Estimated by a model fitted to DFT

ML-hybrid DFT (HSE06) predicts that O on C's site next to interstitial K in 4H-SiC [P63mc] has a complex binding energy for O(C)^{0} + K(i)^{+1} -> (O(C)-K(i))^{+1} (positive means attraction) of 1.03 eV.